Surrogate-model predictions

formula  symmetry  case  theory  remark  result
quartz-type GeO2  -  substitutional Ca on the Ge site directly beside one F atom in an interstitial position  ML-predicted HSE06  shallow levels aren't counted  transition level above valence band (0/-1) 1.88 eV
rock-salt MgO  -  vacancy on the Mg site beside a Nb_Mg substitution  ML-estimated HSE06  -  binding energy, neutral complex from neutral partners 9.21 eV
wurtzite AlN  P63mc  complex of substitutional gallium on the aluminum sublattice and a tellurium atom occupying a nitrogen site  surrogate HSE06  shallow levels aren't counted  location of ε(0/-1) above the valence band edge 5.33 eV
4H-SiC  -  extra, interstitial Fe atom beside substitutional P on the C sublattice  surrogate HSE06  -  pair binding energy for a Fermi level at mid-gap -0.42 eV
wurtzite ZnO  P63mc  nearest-neighbour pair of one Sn atom in place of a host Zn atom and Ta on the Zn sublattice  ML-estimated HSE06  shallow levels aren't counted  +5/+3 charge-state transition energy above the VBM 1.17 eV
wurtzite GaN  -  K_i defect adjacent to substitutional C on the Ga site  surrogate HSE06  -  binding energy for E_F pinned at the conduction band's bottom 1.05 eV
zinc-blende CdTe  -  substitutional Zr on the Cd site in the first coordination shell of the In_Cd substitutional defect  surrogate HSE06  -  stabilization energy of the pair in In_Cd(+1) + Zr_Cd(+2) → In_Cd–Zr_Cd(+3) -0.47 eV
m-HfO2  -  Cu at an interstitial site next to the O_i defect  ML-HSE06  -  fixed-charge binding energy (q = 0) 1.48 eV
zinc-blende ZnS  F-43m  complex of C on the S site and Cd replacing a Zn atom  ML-estimated HSE06  shallow levels aren't counted  transition level for -1/-2 relative to the VBM 1.86 eV
rutile TiO2  P42/mnm  interstitial H next to interstitial vanadium (V, which isn't a vacancy)  estimated HSE06  -  pairing energy (> 0 is attractive) for (H<sub>i</sub>-vanadium<sub>i</sub>)<sup>+</sup> formed from H<sub>i</sub><sup>+</sup> + vanadium<sub>i</sub><sup>0</sup> 0.23 eV
Si2N2O  Cmc21  nearest-neighbor pair of a chromium atom at an interstitial site and germanium substituting for silicon  surrogate HSE06  -  binding energy (positive if they attract) (between neutral defects) 0.69 eV
hafnon, HfSiO4  -  Cu atom at an interstitial site beside S at an O site  ML-predicted HSE06  -  complex binding energy for total charge +6 -2.3 eV
sapphire (Al2O3)  -  beryllium interstitial beside a barium atom occupying an aluminum site  estimated HSE06  shallow levels aren't counted  +1/-1 thermodynamic level (from VBM) 6.43 eV
In2O3  -  -3 state of the Ga_In–V_In complex, bixbyite  ML-predicted r2SCAN  -  diffusion barrier 2.13 eV
β-Ga2O3  C2/m, No. 12  vanadium in an interstitial position complexed with the O vacancy  surrogate HSE06  -  pair binding energy (positive means attraction) for V_O× + vanadium_i•• → (V_O-vanadium_i)•• 0.37 eV
germanium  -  zinc atom occupying a germanium site next to an iron atom at an interstitial site  surrogate HSE06  shallow levels aren't counted  0/-1 level relative to the VBM 0.21 eV
β-Si3N4  -  C substituting for N as a nearest neighbour of one As atom in place of a host Si atom  surrogate HSE06  -  complex binding energy with E_F at the valence band's top -0.26 eV
2H-WS2  P63/mmc  Ge_W-Nb_W complex  ML-estimated HSE06  -  charge-conserving binding energy for Ge_W(-2) + Nb_W(-1) → Ge_W–Nb_W(-3) -1.06 eV
cubic BAs  F-43m  Li substituting for B in the first coordination shell of the Mn_i defect  ML-estimated HSE06  -  binding energy of the +1 complex 1.01 eV
zinc-blende GaAs  -  F on As's site next to interstitial N  ML-HSE06  -  binding energy associated with F_As(+1) + N_i(-1) → F_As–N_i(0) 1.96 eV
h-BN  -  complex of substitutional B on the N sublattice and an extra, interstitial Cu atom  surrogate HSE06  -  binding energy of the 0 complex 2.95 eV
diamond  -  first-neighbour pair formed by S occupying one C site and a single Bi atom replacing C  surrogate HSE06  -  binding energy (positive if they attract) (Bi_C(0) + S_C(+1) → Bi_C–S_C(+1)) 2.45 eV
silicon  -  Sb_Si-Se_Si complex  estimated HSE06  shallow levels aren't counted  transition level above valence band (+2/+1) 0.02 eV
hexagonal La2O3  -  P on the O site paired with a Cr atom at an interstitial site  ML-predicted HSE06  -  binding energy of the pair in charge state 0 0.96 eV
CaF2  Fm-3m  Si on Ca's site next to a vacancy of Ca  surrogate HSE06  -  binding energy for Si_Ca(0) + v_Ca(-2) → Si_Ca–v_Ca(-2) 0.47 eV
bromellite (BeO)  -  complex of Hf on the Be sublattice and Ni at an interstitial site at nearest-neighbour separation  ML-HSE06  -  neutral binding energy 1.71 eV
HfZrO4  Pc  nearest-neighbor pair of a titanium atom occupying a zirconium site and strontium at a hafnium site, an ordered alloy  surrogate HSE06  shallow levels aren't counted  -3/-4 level, VBM-referenced 5.49 eV
rhombohedral LaAlO3  R-3c  phosphorus atom occupying an aluminum site next to an extra, interstitial carbon atom  surrogate HSE06  -  complex binding energy for total charge -2 1.55 eV
zinc-blende AlAs  -  Li_Al-Na_i pair  ML-estimated HSE06  shallow levels aren't counted  transition level for 0/-1 relative to the VBM 0.33 eV
ZrO2  -  Si atom at an interstitial site [+2], tetragonal  ML-r2SCAN  -  migration barrier 1.72 eV
C-type Sc2O3  -  Cl_i-Sc_i pair  ML-predicted HSE06  shallow levels aren't counted  -1/-2 level relative to the VBM 5.69 eV
cubic Y2O3  Ia-3  first-neighbour pair formed by N substituting for O and the Ti-on-Y substitution  ML-estimated HSE06  shallow levels aren't counted  0/-1 thermodynamic level (from VBM) 4.27 eV